# Learned estimates of DFT results (not first-principles results)

Within ML-r²SCAN with HSE06 band edges, a PtSb/β-Ga2O3(100) Schottky contact (remark: this method failed a lab check) is found to have an electron barrier of 0.96 eV.
Within ML-r²SCAN with HSE06 band edges, MoPt2Si3 on SiGe(001) (remark: this method failed a lab check) is found to have an electron barrier of 0.82 eV.